Values estimated by a neural network for known or invented materials (not simulated directly)

* BaCd9Ga2 (space group C2, #5): ML-r²SCAN predicted VBM–CBM gap 0.0 eV